cubic SrF₂(111) on monoclinic Na₅NpO₆(010) by ML-r2SCAN+rVV10 with HSE06 band edges -> valence band offset of the film with respect to the substrate -3.43 eV
rhombohedral CdCN₂(011̄2) on cubic CaS(100) by ML-r2SCAN+rVV10 with HSE06 band edges -> valence band offset of the film with respect to the substrate -0.11 eV
monoclinic Zn₃Mo₂O₉(001) on orthorhombic LiB₃O₅(100) by ML-r2SCAN+rVV10 with HSE06 band edges -> valence band offset of the film with respect to the substrate 1.28 eV
R-3m NaYS2(10-11) on P-3m1 CaMg2Sb2(10-11) by ML-r2SCAN+rVV10 with HSE06 band edges -> valence band offset of the film with respect to the substrate -2.46 eV